ML estimates for materials that may not exist

At the ML-DFT (r2SCAN) level, the Al host with In solute at T = 900 K shows a grain-boundary segregation free energy ΔG_seg of -0.49 eV.

According to ML-r²SCAN+rVV10, monoclinic Cl7 Cs3 Pu1 [#8] (300 K) has a phonon thermal conductivity of the isotopically pure crystal of 0.42 W/m·K.

At the ML-DFT (r2SCAN) level, tetragonal In2 Nb2 O12 Pb1 Sr1 Ti1 [#107] shows a r2SCAN high-frequency relative permittivity of 5.51.

According to ML-HSE06+SOC, the interface of Cd0.8125Zn0.1875Se with Ga0.125In0.875P on a (001) GaAs substrate (remark: this method failed a lab check) has a conduction band step from the first layer to the second layer of 0.37 eV.

At the ML-r²SCAN+rVV10 with HSE06 band edges level, the ScNiSb (100)/cesium oxide (0001) interface shows a valence band step from the substrate to the film of 0.54 eV.

At the ML-DFT (r2SCAN) level, gallium phosphide (110) with a chromium monoboride overlayer shows an interface energy per unit area of 2.02 J/m2.

According to ML-hybrid DFT (HSE06), potassium struvite (KMgPO4·6H2O) has an estimated bandgap of 6.76 eV.

According to ML-DFT (PBEsol), Ta3Ru2 [P4/m] has an elastic shear modulus of 89 GPa.

At the ML-r²SCAN with HSE06 band edges level, Ce on Pd's site in La2Pd2O5 [P42/m] (remark: further charges may be stable) shows a (+1/0) donor level above the valence band of 2.28 eV.

At the ML-DFT (r2SCAN) level, Y6O8S [R-3] (remark: without LO-TO splitting) shows a maximum zone-center phonon frequency (no LO-TO splitting) of 578 cm⁻¹.

According to ML-r²SCAN0, orthorhombic Ca23 Nb1 O32 Rb1 Zr3 [#42] (remark: without LO-TO splitting) has a maximum zone-center phonon frequency (no LO-TO splitting) of 676 cm⁻¹.

At the ML-r²SCAN with HSE06 band edges level, a substitutional As impurity at the O site (As_O) in tetragonal O3 Sn1 Sr1 [#140] (remark: further charges may be stable) shows a (+1/0) donor level above the valence band of 2.43 eV.

At the ML-r²SCAN+rVV10 level, a film of antimony (0001) on rhenium diboride-type rhenium diboride (10−10) (remark: this method failed a lab check) shows a work of interfacial separation per unit area of 1.68 J/m2.

According to ML-DFT (r2SCAN), the VTa–amorphous hafnium silicate interface (remark: a learned potential made the glass) has a work of adhesion Wad for rigid separation of 2.41 J/m2.

According to ML-DFT (r2SCAN), hexagonal Al3 Sc5 Sr1 [#193] has an estimated bandgap of 0.00 eV.

According to ML-DFT (r2SCAN), the (100) face of monoclinic Pt3 Sb2 Y1 [#12] has a surface energy γ of 0.74 J/m2.